# Values estimated by a neural network for materials that may not exist (not calculations)

At the ML-r²SCAN level, a neutral Ir vacancy in NiIrGe₂ (space group P2₁) (under iridium-rich conditions) shows a formation enthalpy of 1.30 eV.